Machine-learning estimates, not calculations

When Pbcn CaB2O4(001) on P63mc ZnS(10-10) [4H polytype] is calculated with ML-predicted r2SCAN+rVV10, the ideal work of separation is 0.41 J m⁻².
We ran ML-predicted r2SCAN+rVV10 on cubic LaB6(111)/cubic Ti3InN(100) and found that its ideal work of separation is 2.46 J m⁻².
When P63/mcm Sc5Ge3(10-10) on Pm-3m LaMg(110) is calculated with ML-predicted r2SCAN+rVV10, the ideal work of separation is 2.08 J m⁻².
When orthorhombic ScGe(001)/orthorhombic Cu3Ge(100) is calculated with ML-predicted r2SCAN+rVV10, the ideal work of separation is 1.97 J m⁻².
When cubic HoHg(110)/tetragonal Nb5Ge3(110) is calculated with ML-predicted r2SCAN+rVV10, the ideal work of separation is 2.92 J m⁻².
We ran ML-predicted r2SCAN+rVV10 on tetragonal MgSiAs2(101)/hexagonal InGaO3(11-20) and found that its ideal work of separation is 1.39 J m⁻².
We ran ML-predicted r2SCAN+rVV10 on monoclinic BiScO3(010)/tetragonal SnO2(100) and found that its ideal work of separation is 1.94 J m⁻².
We ran ML-predicted r2SCAN+rVV10 on I4/mmm NbGa3(101) on P4/mmm CoPt(101) and found that its ideal work of separation is 3.59 J m⁻².
When hexagonal Co(0001)/tetragonal CuGaS2(110) is calculated with ML-predicted r2SCAN+rVV10 (remark: this method failed a lab check: work of separation), the ideal work of separation is 1.84 J m⁻².
We ran ML-predicted r2SCAN+rVV10 on monoclinic ScNbO4(010)/tetragonal AgYTe2(001) and found that its ideal work of separation is 0.77 J m⁻².
We ran ML-predicted r2SCAN+rVV10 on Cmcm TaB(001) on I4/mcm CuAl2(110) and found that its ideal work of separation is 4.21 J m⁻².
We ran ML-predicted r2SCAN+rVV10 on monoclinic ZnWO4(010)/tetragonal ZnSb2O6(100) and found that its ideal work of separation is 0.76 J m⁻².